Properties predicted by machine learning for possibly hypothetical materials (not simulated directly)

* Cu2GeO4 (space group I41/amd): ML-r²SCAN B0 109 GPa
* GdY3Sc3RhS12 (space group C2): ML-r2SCAN+rVV10 B0 69 GPa